# Output of a DFT surrogate for possibly hypothetical materials

We ran ML-r²SCAN on LaTaN2 in P63/mmc and found that its shear elastic modulus is 136 GPa.